Estimates, from a fitted model

Table. ML-estimated formation energy [eV atom⁻¹].
Fe$_{2}$O$_{8}$Te$_{3}$ = -1.3
Ba0.2Ca3.8O9P2 = -3.3
Li$_{2}$Mo$_{2}$O$_{7}$ (No. 64) = -2.1
Hf$_{0.75}$Ti$_{0.25}$C$_{0.967}$ = -1.1
MnPdO2 = -1.4
AlBrO = -2.5
Nb0.97Cr0.03Si2 = -0.54
Li12.315Cu4.105Si4 = -0.23
Au$_{2}$O = -0.01
Zn3Ni = -0.23
Tl$_{2}$Fe$_{3}$Br$_{6}$Cl$_{2}$ = -0.9
Y$_{3}$Sn = -0.56
SrCu = -0.06
Ti$_{3}$V$_{4}$ = -0.01
Co$_{0.8925}$Hg$_{0.1575}$Te = -0.18
K2WCl6 = -1.6
ZrAg8Se6 = -0.40
SmOF = -4.2
V$_{2}$Ir = -0.38
Mn51Zr14 = -0.18
B$_{0.25}$Ga$_{0.75}$P = -0.43
MgTl2SiF8 = -3.0
Nd$_{4}$Ag$_{3}$Pb$_{4}$N$_{3}$O$_{23}$ = -1.6
NPt3 = 0.24
Cu7Se4 = -0.19
Al$_{2}$Sb (No. 62) = -0.07
orthorhombic Br1 F2 Na1 O2 (Pca2_1) = -1.1
SmW$_{2}$ = 0.10
GdFe$_{2.2}$Ni$_{0.8}$ = -0.16
Cs$_{3}$PrCdBr$_{8}$ = -2.0
BaSrNa2Se2F2 = -2.6
Ru2NdO4 = -2.0